ML-HSE06 + spin-orbit coupling gives ZnO/Mg0.25Cd0.0625Zn0.6875O on AlN(0001) (remark: this method failed a lab check) an electron barrier from the first layer into the second of 0.15 eV.
ML-HSE06 + spin-orbit coupling gives the InP0.5625As0.4375/Ga0.4375In0.5625As heterojunction on a (001) InP substrate (remark: this method failed a lab check) an electron barrier from the first layer into the second of -0.13 eV.
ML-HSE06 + spin-orbit coupling gives Hg0.25Mg0.75Se0.6875Te0.3125/Hg0.625Cd0.375S0.875Se0.125 on InAs(110) (remark: this method failed a lab check) an electron barrier from the first layer into the second of -1.17 eV.
ML-HSE06 + spin-orbit coupling gives the In0.5625Ga0.4375As0.5Sb0.5/AlAs heterojunction on a (110) Si substrate (remark: this method failed a lab check) an electron barrier from the first layer into the second of 0.35 eV.
ML-HSE06 + spin-orbit coupling predicts that Al0.375Ga0.625As/In0.25Al0.375Ga0.375As0.25Sb0.75 on In0.125Al0.875Sb(001) (remark: this method failed a lab check) has an electron barrier from the first layer into the second of 0.51 eV.
ML-HSE06 + spin-orbit coupling gives the GaP0.125As0.875/GaAs heterojunction on a (110) InP substrate (remark: this method failed a lab check) an electron barrier from the first layer into the second of -0.03 eV.
ML-HSE06 + spin-orbit coupling gives the GaAs/In0.0625Al0.75Ga0.1875As0.5P0.5 heterojunction on a (001) In0.9375Al0.0625P substrate (remark: this method failed a lab check) an electron barrier from the first layer into the second of 0.25 eV.
ML-HSE06 + spin-orbit coupling gives Si0.5Ge0.5/Ge on Ge0.9Sn0.1(001) (remark: this method failed a lab check) an electron barrier from the first layer into the second of 0.30 eV.
ML-HSE06 + spin-orbit coupling gives the Cd0.4375Mg0.5625S0.4375Se0.5625/InP0.375As0.625 heterojunction on a (001) InP substrate (remark: this method failed a lab check) an electron barrier from the first layer into the second of -0.57 eV.
ML-HSE06 + spin-orbit coupling gives GaAs0.25Sb0.75/In0.5Al0.375Ga0.125P on In0.3125Ga0.6875As(001) (remark: this method failed a lab check) an electron barrier from the first layer into the second of -0.05 eV.
ML-HSE06 + spin-orbit coupling gives the Ga0.875Al0.125Sb/In0.8125Ga0.1875As0.875Sb0.125 heterojunction on a (001) Al0.125Ga0.875Sb substrate (remark: this method failed a lab check) an electron barrier from the first layer into the second of -0.94 eV.
ML-HSE06 + spin-orbit coupling predicts that the Ge/In0.5Al0.1875Ga0.3125P heterojunction on a (110) GaAs substrate (remark: this method failed a lab check) has an electron barrier from the first layer into the second of 0.32 eV.